crystal; space group; functional; K0 [GPa]
CdRu4Sc3; No. 123; ML-DFT (LDA); 170
RbH2PO4; No. 76; ML-DFT-r2SCAN; 25.0
La3Ac9Na4Si4S28; No. 2; ML-DFT-r2SCAN; 52
Ag4NiMgO4; No. 166; ML-r2SCAN+U; 134